{"compound": "Hg7Cd8PtSe8S8", "space_group": "P1, No. 1", "method": "ML-r2SCAN", "r2SCAN-BTE orientationally averaged lattice thermal conductivity at room temperature in the isotopically pure limit [W/mK]": 0.5}
{"compound": "Th2W2C3(111) surface", "space_group": "C2/m, No. 12", "method": "ML-RPBE", "energy of hydrogen adsorption with the revised Perdew–Burke–Ernzerhof (RPBE) functional [eV]": -0.9}
{"compound": "4H SiC(0001)B on R-3m Ca2Pt3O8(0001), fit 2", "method": "ML-r2SCAN+rVV10 with HSE06 band edges", "ΔE_v (SiC relative to Ca2Pt3O8) [eV]": 1.3}
{"compound": "amorphous Sb35Ge23Se26Te16", "method": "ML-r2SCAN+D3", "remark": "a learned potential made the glass", "energy of formation (E_form) [eV per atom]": 0.0}